Calculated results with some random noise added

approximate HSE06 predicts that Si substituting for Ga paired with a vacancy left by a missing Zn atom at nearest-neighbour distance in InGaZnO4 (space group P2/m) (an ordered alloy) (remark: the host may rearrange around v_Zn(0)) has a charge-neutral pair binding energy of 2.38 eV.